ML-r²SCAN with HSE06 band edges gives the point defect Ga_Ge in Cu2CdGeSe2S2 in No. 42 (defect formation energy minimized over growth conditions) (remark: further charges may be stable) a charge-state +1 formation energy (E_F at the VB maximum) of 1.58 eV. ML-r²SCAN+rVV10 shifted to the HSE06 gap predicts that S15H8F3NO2 in No. 9 has an energy at which direct absorption first reaches 1 per micrometre of 3.66 eV. ML-r²SCAN+rVV10 shifted to the HSE06 gap gives Ba2OI2 in No. 68 a long-wavelength index of refraction of 1.94. ML-r²SCAN gives Y3SnZn2In3 intermetallic in No. 189 an electrical resistivity times electron MFP of 29.0 ×10⁻¹⁶ Ω m². ML-r²SCAN+rVV10 predicts that RhWAs4 (rhodium tungsten arsenide) in No. 156 has a volume per atom of 17.7 Å³ per atom. ML-r²SCAN+rVV10 gives a film of Zr9S2(001) (I41/amd) on La(111) (Fm-3m) a ΔΦ (Zr9S2 relative to La) of 0.33 eV. ML-r²SCAN predicts that Ba3Au in P3 has a shear wave velocity of 1.109 km s⁻¹. ML-HSE predicts that NaNO3 in R-3c has an electronic polarizability of 4.39 Å³ per formula unit. ML-r²SCAN gives Y8Sc7GaO24 in P-1 a Young's modulus E of 223 GPa. ML-r²SCAN gives Ba6Mn3Al3Hg4Bi3Mo3 in No. 38 a spontaneous magnetization of 0.000 T. ML-r²SCAN predicts that La2Pd5In in I4mm has a localised surface plasmon Q factor (−ε_1/ε_2) for 633 nm light of 0.15. ML-r²SCAN gives BaNi2In3 in Cmcm a dielectric loss factor ε″ at 633 nm wavelength of 16.5.